Estimates, from a fitted model

For each compound: ML-estimated mean atomic volume [Å³]; ML-estimated formation enthalpy per atom [eV/atom]
RbBaLiH4, 17.84 -0.48
Cd13Ge10, 22.3 0.06
AlPSe, 20.7 -0.74
Ce0.06Nd0.94Bi, 33.2 -1.14
Na3ZnPHClO5, 13.21 -2.12
Ba3Tm2Sn4Te4S10, 28.7 -1.31
H4C8SBr2F4, 13.97 -0.37
Mn12Co, 12.57 -0.07
VB2H8F5, 9.18 -1.32
Sr2YLi3O6, 12.97 -2.77
Nd0.95Gd0.05Mg2, 27.2 -0.15
AgLaPdO3, 14.71 -1.82
Te0.98Ti0.02O2, 14.81 -1.15
CeCoNi4, 13.63 -0.30
Nd2Li12P7, 16.22 -0.98
Zr4HgH6N8, 11.00 -0.82